Approximate values: calculated results with some random noise added.

According to approximate r2SCAN+rVV10 with HSE06 band edges, the Schottky barrier Φp for monolayer HfS2 on Tl(0001) (remark: this method failed a lab check: a barrier's change between two contacts, against spectra) equals 1.73 eV.
If approximate r2SCAN with HSE06 band edges is used for InAs(001) covered by ErBi (remark: this method failed its lab check; 4f levels left out), the resulting Schottky barrier Φp is about 0.56 eV.
The approximate r2SCAN+rVV10 with HSE06 band edges data give the Schottky barrier Φp for monolayer HfSe2 in contact with TaSe2 (remark: this method failed a lab check: a barrier's change between two contacts, against spectra) as about 0.41 eV.
Next is VPd3 on 4H-SiC(0001) (remark: this method failed its lab check), where approximate r2SCAN with HSE06 band edges puts the Schottky barrier Φp at about 1.24 eV.
